Bi on S's site in Ag2S3 in Fdd2 was studied in an ML model of the study of a defect (r2SCAN+rVV10, against HSE06's band edges) (remark: further charges may be stable), where its defect's formation energy in mid-gap, under the growth that favours it equals 0.60 eV.